Estimates, from a fitted model

Each compound, then its ML-estimated formation enthalpy [eV/atom]
Ge2Zr3, -0.92
Mo2P, -0.45
Ni2 Sb1, -0.23
AgNi (space group Fm-3m), 0.15
F1 Ga1 O1, -2.61
MnI, -0.51
Dy1 F11 Li2 Tm2, -4.09
Mn$_{2.7}$Sc$_{0.3}$N$_{1.95}$, -0.64
GaH2, 0.05
Cr1.8612V0.1188Se3, -0.71
Cs2KPrCl6, -2.48
As3 Dy5, -1.35
Si4 Sr1, -0.24
Ga8 Ho1 Mn3, -0.30
Br15 Ge1 K5 Os2, -1.15
Al6GeS10, -1.21
Cl6 K2 Si1, -1.83
Br1 Cr1, -0.68
Ca2 Hg1 N3, -0.51
Al$_{0.3}$HfZn$_{2.7}$, -0.32
Ag1 F2 I1 O2, -0.85
O26 W9, -2.18
Na8Te3Ge13Se15, -0.55
CsHg2I5, -0.69